Values estimated by a neural network for possibly hypothetical materials:

| formula | space group | method | Debye temperature θ_D [K] |
|---|---|---|---|
| AgZnCrS4 | #74 | ML-DFT-r2SCAN | 290 |